Surrogate-model predictions

Task: estimate the ML-estimated HSE06 result for cadmium replacing hafnium adjacent to zirconium replacing hafnium in m-HfO$_{2}$ (remark: shallow levels aren't counted).
Answer: E$_{c}$ − ε(0/+) 5.32 eV

Task: estimate the ML-predicted HSE06 result for fluorine replacing carbon adjacent to germanium replacing carbon in 4H-SiC (remark: shallow levels aren't counted).
Answer: ε(-/0) − E$_{v}$ 2.94 eV